Estimated by a model fitted to DFT

crystal	method	remark	result
Cc Cu2SiS3(010) on R-3m Bi2GeTe4(0001)	ML-predicted r²SCAN+rVV10	-	ideal work of separation (W_sep) 0.26 J/m²
Mo₂N(100) (I4₁/amd) on an AlTi₄N₃(0001) (P6₃/mmc) substrate	ML-predicted r²SCAN+rVV10	-	ideal work of separation (W_sep) 4.74 J/m²
SrTiO₃(100) (Pm-3m) on a HfSe₃(001) (P2₁/m) substrate	ML-predicted r²SCAN+rVV10	-	ideal work of separation (W_sep) 0.48 J/m²
Cu₁₅Si₄(110) (I-43d) on a MoP(0001) (P-6m2) substrate	ML-predicted r²SCAN+rVV10	-	ideal work of separation (W_sep) 4.17 J/m²
CuInTe₂(110) (I-42d) on a KHoS₂(10-14) (R-3m) substrate	ML-predicted r²SCAN+rVV10	-	ideal work of separation (W_sep) 0.46 J/m²
TaN(100) (Fm-3m) on a ZnAs(001) (Pbca) substrate	ML-predicted r²SCAN+rVV10	this method failed a lab check: work of separation	ideal work of separation (W_sep) 1.23 J/m²
Im-3m Li(110) on Pm-3m LaAlO3(110)	ML-predicted r²SCAN+rVV10	this method failed a lab check: work of separation	ideal work of separation (W_sep) 1.48 J/m²
Ni₃S₂(21-31) (R32) on a RbHoSe₂(10-14) (R-3m) substrate	ML-predicted r²SCAN+rVV10	this method failed a lab check: work of separation	ideal work of separation (W_sep) 0.75 J/m²
LaGa₂(0001) (P6/mmm) on a NiGe(001) (Pnma) substrate	ML-predicted r²SCAN+rVV10	-	ideal work of separation (W_sep) 2.51 J/m²
NiAs(10-11) (P6₃/mmc) on a CoPt(101) (P4/mmm) substrate	ML-predicted r²SCAN+rVV10	-	ideal work of separation (W_sep) 2.91 J/m²
ScPtSb(110) (F-43m) on an InAs(100) (F-43m) substrate	ML-predicted r²SCAN+rVV10	-	ideal work of separation (W_sep) 1.33 J/m²
RbNdS₂(10-14) (R-3m) on a CaCN₂(01-12) (R-3m) substrate	ML-predicted r²SCAN+rVV10	-	ideal work of separation (W_sep) 0.47 J/m²
V₈N(100) (P4₂/mnm) on a MoTe₂(0001) (P6₃/mmc) substrate	ML-predicted r²SCAN+rVV10	this method failed a lab check: work of separation	ideal work of separation (W_sep) 1.86 J/m²
CdSe(10-10) (P6₃mc) on a Cs₂TeCl₆(111) (Fm-3m) substrate	ML-predicted r²SCAN+rVV10	-	ideal work of separation (W_sep) 0.21 J/m²
R-3m Bi(01-12) on R-3 CaPdF6(11-20)	ML-predicted r²SCAN+rVV10	this method failed a lab check: work of separation	ideal work of separation (W_sep) 1.39 J/m²
Im-3m Cr(111) on R3m MoS2(0001)	ML-predicted r²SCAN+rVV10	this method failed a lab check: work of separation	ideal work of separation (W_sep) 1.64 J/m²
Lu(0001) (P6₃/mmc) on an YRh₂(110) (Fd-3m) substrate	ML-predicted r²SCAN+rVV10	-	ideal work of separation (W_sep) 4.11 J/m²
Cmcm SrSn(010) on R-3m PtTe(0001)	ML-predicted r²SCAN+rVV10	-	ideal work of separation (W_sep) 1.02 J/m²
TmAu(111) (Pm-3m) on a MoP(10-11) (P-6m2) substrate	ML-predicted r²SCAN+rVV10	-	ideal work of separation (W_sep) 3.03 J/m²
Hf₂Ge(112) (I4/mcm) on a PrHg(111) (Pm-3m) substrate	ML-predicted r²SCAN+rVV10	-	ideal work of separation (W_sep) 2.73 J/m²
ZrSi₂(021) (Cmcm) on a MnGa(001) (P4/mmm) substrate	ML-predicted r²SCAN+rVV10	-	ideal work of separation (W_sep) 3.18 J/m²
R-3c LaCuO3(01-12) on Pm-3m HfIr3(100)	ML-predicted r²SCAN+rVV10	-	ideal work of separation (W_sep) 6.09 J/m²
Dy(10-11) (P6₃/mmc) on a LaH₂(111) (Fm-3m) substrate	ML-predicted r²SCAN+rVV10	-	ideal work of separation (W_sep) 1.57 J/m²
MoP(0001) (P-6m2) on an Y₂C(0001) (R-3m) substrate	ML-predicted r²SCAN+rVV10	-	ideal work of separation (W_sep) 3.45 J/m²
La(001)/BeO(10−10) (wurtzite type)	ML-predicted r²SCAN+rVV10	this method failed a lab check: a work of adhesion's change between two substrates	separation work 0.66 J/m²
La(111)/HfSi(111) (FeB type)	ML-predicted r²SCAN+rVV10	this method has passed no lab check, and failed one on pairs that react	separation work 2.52 J/m²
LaCu₂(0001) (P6/mmm) on a CoSn₂(100) (I4/mcm) substrate	ML-predicted r²SCAN+rVV10	-	ideal work of separation (W_sep) 2.13 J/m²
NbN(100) (Fm-3m) on a Cu₃Sn(001) (Pmmn) substrate	ML-predicted r²SCAN+rVV10	-	ideal work of separation (W_sep) 1.47 J/m²
Fd-3m LaPt2(110) on P4/nmm BaHI(001)	ML-predicted r²SCAN+rVV10	this method failed a lab check: work of separation	ideal work of separation (W_sep) 0.52 J/m²
CoGe₂(110) (Cmce) on a MoS₂(0001) (R3m) substrate	ML-predicted r²SCAN+rVV10	this method failed a lab check: work of separation	ideal work of separation (W_sep) 0.83 J/m²
Sc(0001)/LaScO₃(100) (orthorhombic perovskite type)	ML-predicted r²SCAN+rVV10	this method failed a lab check: a work of adhesion's change between two substrates	separation work 2.18 J/m²
WC(10-11) (P-6m2) on a PrH₂(111) (Fm-3m) substrate	ML-predicted r²SCAN+rVV10	-	ideal work of separation (W_sep) 2.68 J/m²